Machine-learning estimates, not calculations

Crystal, Space group, System, Method, Remark, Result
bixbyite Sc2O3, -, nearest-neighbor pair of tellurium at an oxygen site and a Li_Sc substitution, ML-predicted HSE06, shallow levels aren't counted, transition level above valence band (0/-2) 2.78 eV
α-quartz SiO2, P3221, complex of a Sn atom occupying a Si site and a vacant Si site, estimated HSE06, shallow levels aren't counted, ε(+1/0) − E_V 1.02 eV
wurtzite GaN, P63mc, empty N lattice site with one F atom in an interstitial position as its nearest neighbour, ML-predicted HSE06, shallow levels aren't counted, E(+2/0) − E_VBM 1.19 eV
anatase TiO2, -, Ta on the Ti sublattice and interstitial Cu side by side, ML-predicted HSE06, shallow levels aren't counted, ε(+4/+3) above the valence band maximum 0.51 eV